Please note that all values here are machine-learned estimates of the indicated method's results, not actual calculations or measurements. Some random noise has been added.

Result for a single W interstitial at an interface site in the IrGe (MnP type)/Si(111) stack (remark: an idealized interface), surrogate r2SCAN level, segregation energy (final minus initial energy as the dopant leaves the semiconductor interior for the best interface site): about -1.91 eV.
Result for substitutional Al sitting between the amorphous SiO2 film and the Si(001) surface (remark: an idealized interface; a learned potential made the glass), surrogate r2SCAN level, segregation energy: -1.0 eV.
Our surrogate r2SCAN estimate of the segregation energy (dopant energy at the best interface site minus that inside the semiconductor) for an interstitial Al atom at the Si(001) face beneath a layer of WGe2 (remark: an idealized interface) is -2.2 eV.
The predicted segregation energy per atom (most stable interface position minus a position inside the semiconductor) for a single Mn interstitial at the Ge(110) face beneath a layer of CoSi2 (remark: an idealized interface), using surrogate r2SCAN, is -4.28 eV.
When an extra Zr atom between lattice sites at the SiGe(110) face beneath a layer of Ir2Si (remark: an idealized interface) is treated with surrogate r2SCAN, the bulk-to-interface transfer energy (dopant energy at the best interface site minus that in the semiconductor) is -2.2 eV.
